Properties predicted by machine learning for possibly hypothetical materials (not simulated directly):

| Compound | Space group | Functional | Bulk elastic modulus [GPa] |
|---|---|---|---|
| Ti4VP6 | I-42m, No. 121 | ML-r2SCAN | 129 |